TiBiAu (I4mm) / ML-r2SCAN meta-GGA / longitudinal sound speed: 3.16 km/s
Ag2Co5 (C2/m) / ML-r2SCAN meta-GGA / longitudinal sound speed: 4.87 km/s
YRu4B4 (P4_2/nmc) / ML-r2SCAN meta-GGA / longitudinal sound speed: 7.01 km/s
Ti2MgGa2 (P4/mbm) / ML-r2SCAN meta-GGA / longitudinal sound speed: 6.28 km/s